# Properties predicted by machine learning (not first-principles results)

Compound; Space group; Case; Functional; Remark; Result
CuScO2; R-3m, No. 166; Cl on the O site (ClO); an ML model of the study of a defect (r²SCAN, against HSE06's band edges, with one trapped carrier's self-interaction removed); further charges may be stable; defect formation enthalpy at mid-gap EF under the growth conditions most favourable to the defect 2.9 eV
zinc-blende Sn0.5Ge0.5; -; (210) surface; ML-r2SCAN meta-GGA; -; surface energy γ 0.9 J/m2
ordered Mg0.8Zn0.2O; C2/m, No. 12; N on the O site (NO); ML-r²SCAN with HSE06 band edges; further charges may be stable; (0/−1) thermodynamic transition level above the valence band edge 2.1 eV
trirutile ZnTa2O6; -; Al on the Zn site (AlZn); ML-r²SCAN with HSE06 band edges; further charges may be stable; (+1/0) thermodynamic transition level above the valence band edge 3.9 eV